Estimates for ideal, clean interfaces

{"compound": "Be(0001) on Sn-terminated Ti2SnC(0001)", "method": "estimated r²SCAN+rVV10", "remark": "this method has passed no lab check, and failed one on pairs that react", "work of separation [J/m²]": 1.61}